Within ML-r2SCAN with HSE06 band edges, WIr3 on ZnO(10-10) (remark: this method failed a lab check) is found to have an electron barrier height of 0.1 eV.
Within ML-r2SCAN with HSE06 band edges, TaNi2Ga on ZnO(10-10) (remark: this method failed a lab check) is found to have an electron barrier height of -0.2 eV.